A fitted model's guesses for possibly hypothetical materials.

When the (100) surface of La2Tl2In2O7 (space group Cm) (from the bulk band edges) is calculated with ML-r²SCAN, the VBM depth below vacuum is 5.03 eV.

When a-InSiOx (In:Si = 69:31) is calculated with ML-r2SCAN with HSE06's shift (remark: a learned potential made the glass; this method failed a lab check), the predicted optical band gap Eg from the Tauc plot is 2.92 eV.

We ran ML-r2SCAN+rVV10 on Ni2MoS4 (space group I-42m) (remark: without LO-TO splitting) and found that its maximum zone-center phonon frequency (no LO-TO splitting) is 457 1/cm.

When the monolayer zirconium nitride chloride/nickel ditelluride interface is calculated with ML-r2SCAN+rVV10, the unrelaxed work of adhesion is 0.22 J/m².

When SnAu3Mg2La3 (space group Amm2, No. 38) is calculated with ML-r²SCAN, the plasma energy is 2.74 eV.

When Cs2SeS3O8 (space group Cc, No. 9) is calculated with ML-r2SCAN, quasi-harmonic to first order, the mean linear thermal expansion coefficient at room temperature from r2SCAN is 28.1 ×10⁻⁶ K⁻¹.

When NdSmTaNbO8 (space group P-1) is calculated with ML-HSE (remark: 4f levels left out), the predicted band-gap energy is 5.15 eV.

We ran ML-r2SCANh on BaGa2SiSe6 (space group P1) and found that its static relative permittivity is 13.0.

When MgAl2Ge4C6 (space group P-3m1) is calculated with ML-r²SCAN, the r2SCAN electronic dielectric constant is 7.38.

We ran ML-r2SCAN+rVV10 on two-layer YPSe4 (remark: this method failed a lab check) and found that its work of adhesion (Wad) is 0.238 J/m².

We ran ML-r²SCAN on Ag4Se (space group P-421c, No. 114) and found that its room-temperature resistivity is 48 μΩ cm.

We ran ML-r²SCAN on an InPd2Ca2(101) slab (space group C2/c, No. 15) and found that its surface energy σ is 0.89 J/m².

We ran ML-r²SCAN on Sc2Mn4Sn3C3 (space group C2/c) and found that its predicted band-gap energy is 0.00 eV.

When a Ga2PrP2(001) slab (space group I4/mmm, No. 139) is calculated with ML-RPBE, the Ead of N using RPBE is 0.29 eV.

When Pt3La2Y (space group P4/mmm, No. 123) is calculated with ML-r²SCAN, the plasma energy is 5.54 eV.

We ran ML-r2SCAN+rVV10 on a VHg3S4(01-15) slab (space group R-3m, No. 166) and found that its surface energy σ is 0.34 J/m².

We ran ML-HSE on I on O's site in Y2Ge2O7 (space group Fd-3m) (remark: further charges may be stable) and found that its (+/0) CTL above the VBM is 4.77 eV.

We ran ML-r²SCAN on a SrLuO4B(114) slab (space group Imm2, No. 44) and found that its VBM depth below vacuum is 5.14 eV.

When a-SiNbWOx (Si:Nb:W = 73:17:10) is calculated with ML-r²SCAN (remark: a learned potential made the glass), the dielectric constant κ (static) is 5.56.

When Ru2Si on AlN(0001) is calculated with ML-r2SCAN with HSE06 band edges (remark: this method failed a lab check), the Ec − EF at the interface is 2.56 eV.

We ran ML-r2SCAN+rVV10 on neutral v_Si in In2SiS5 (space group C2/m, No. 12) (under silicon-rich conditions) and found that its E_f is 4.01 eV.

We ran ML-r2SCAN+D3 on a-Ta–Ge–As–S (14 at.% Ta, 18 at.% Ge, 36 at.% As and 32 at.% S) (remark: a learned potential made the glass) and found that its predicted energy gap excluding band tails is 1.58 eV.

We ran ML-r2SCAN+rVV10 with HSE06 band edges on a barium fluoride (110) (Fm-3m)/tribarium silicate (112) (I4/mcm) stack and found that its valence band lineup (BaF2 measured from Ba3SiO5) is -4.44 eV.

We ran ML-r²SCAN on Ga6NbTe (space group P4/mmm, No. 123) and found that its compression modulus is 73 GPa.

We ran ML-r²SCAN on the (211) surface of TcC (space group Pm-3m) and found that its work function Φ is 4.55 eV.

We ran ML-r²SCAN on Co–Ti–Ta–B amorphous alloy (47 at.% Co, 27 at.% Ti, 16 at.% Ta and 10 at.% B) (remark: a learned potential made the glass) and found that its volumetric mass density is 9.18 g cm⁻³.

We ran ML-r²SCAN on TiNaOF3 (space group P21/c, No. 14) and found that its hole effective mass mh* is 7.5 m0.

We ran ML-r2SCAN+rVV10 on Hg3GePdSI4 (space group P-1, No. 2) and found that its E_form is -0.29 eV atom⁻¹.

We ran ML-HSE on GaFe2LaSr2S8 (space group Pmc21, No. 26) and found that its predicted band-gap energy is 2.27 eV.

When interstitial Se in Y2ZnSe4 (space group Fd-3m) is calculated with ML-r2SCAN+rVV10 with HSE06 band edges (remark: further charges may be stable), the (+/0) CTL above the VBM is 0.34 eV.

When an ordered K2.5Rb0.5InBiAs(001) slab (space group C2/m, No. 12) is calculated with ML-r2SCAN+rVV10, the surface energy σ is 0.27 J/m².

We ran ML-G0W0 with spin-orbit coupling on ordered Mg0.25Cd0.5Hg0.25Te (space group I-4, No. 82) and found that its predicted band-gap energy is 1.56 eV.